# Estimates from a network trained on simulations for real and hypothetical materials (not calculations)

SrMn3Bi9 (C2/m)
functional: ML-r2SCAN
stiffness coefficient c66: 17.0 GPa

Ag3TaS4 (P-43m), Mn on Ta's site
functional: ML-DD-RSH-CAM
remark: further charges may be stable
(+/0) CTL below the CBM: 3.05 eV

Sb2Te2Se (R3m)
functional: ML-r²SCAN+rVV10
estimated band-gap energy (incl. SOC): 0.24 eV

TiFe5Ga4 (P4/mmm)
functional: ML-r2SCAN
⟨ε2^inter⟩ (800–2500 nm): 35.7